Machine-learning estimates for materials that may not exist.

With ML-r2SCAN+rVV10, we obtain for P42/mnm NiF2(100) on I-42d ZnGeAs2(110) a minimum interfacial distance of 1.93 Å.

With ML-r2SCAN with spin–orbit coupling, we obtain for PrP5O14 in P1 a valence-band spin splitting of 0.48 meV.

Calculations on CaPrBiIrO6 in C2 with ML-r2SCAN yield a minimum lattice contribution to the thermal conductivity of 0.93 W/(m·K).

Calculations on CaAl2As2 in P2/m with ML-r2SCAN yield an average sound velocity of 3.88 km/s.

With ML-r2SCAN+rVV10, we obtain for C16H18AgO10 in P-1 an elastic modulus c13 of 16 GPa.

Calculations on Mn5GeB2 in I4/mcm with ML-r2SCAN yield a minimum plasma frequency of 2.50 eV.

With ML-r2SCAN, we obtain for Zr2Co3Si4 in P21/c an energy of the lowest-lying plasmon of 19.8 eV.

With ML-r2SCAN+U, we obtain for FeGa2TiO6 in C2/c a sound velocity vT (shear mode) of 3.66 km/s.

Calculations on Rb4Y3ScS8 in R-3m with ML-r2SCAN+rVV10 shifted to the HSE06 gap yield a limiting efficiency of a 0.5-micrometre-thick solar cell based on the direct absorption spectrum of 1.0 %.

Calculations on Ni2PtIrO8 in Cmm2 with ML-r2SCAN yield a saturation magnetic polarisation Js of 0.150 T.

Calculations on OB in Cmcm with ML-r2SCAN+rVV10 yield an elastic modulus c66 of 47.0 GPa.

Calculations on CuAu6Al2 in Fmmm with ML-r2SCAN yield a Fermi velocity vF (rms) of 11.9 ×10⁵ m/s.

Calculations on a CaZn2P2(0001)/cubic ZrO2(110) stack with ML-r2SCAN+rVV10 with HSE06 band edges yield a conduction band discontinuity ΔEc (positive if higher in CaZn2P2) of -0.25 eV.

With ML-r2SCAN+rVV10, we obtain for amorphous C:H (30 at.% H, 1.827 g/cm3) (remark: a learned potential made the glass) an average bond length of 1.451 Å.

With ML-r2SCAN, we obtain for the (100) surface of Ca2V2O7 in P-1 an E − E_VBM of occupied surface states of 0.438 eV.

Calculations on W4Zn in I4/mmm with ML-r2SCAN yield a color coordinate L* of 79.5.